| Formula | Theory | Remark | ΔE_form [eV/atom] |
|---|---|---|---|
| amorphous Sc38Si29Al23Y10 oxide | ML-DFT-r2SCAN | a learned potential made the glass | -3.33 |